Compound & Symmetry & Functional & Remark & Result \\
\hline
glassy Co–Nb–W (78 at.% Co, 18 at.% Nb and 4 at.% W) & - & ML-r2SCAN & a learned potential made the glass; the modulus is about 15% above a fully relaxed glass's & Young's modulus 162 GPa \\
Ti$_5$Ga$_2$Cu$_{11}$Ru$_4$ & P$\bar{4}$3n & ML-r2SCAN & - & formation energy -0.26 eV/atom \\